These calculated values have been blurred a little, so none is exact

1. HfO2 (Pca21), complex of zirconium in place of one hafnium atom and a Zr_Hf substitution: approximate HSE06 Fermi-level-dependent binding energy at the host's own trapped hole's level -0.03 eV